Output of a DFT surrogate for possibly hypothetical materials (not first-principles results):

[ML-r2SCAN+rVV10 with HSE06 band edges] RuAl(110)/single-layer HfS2 contact (remark: this method failed a lab check): electron barrier = 0.5 eV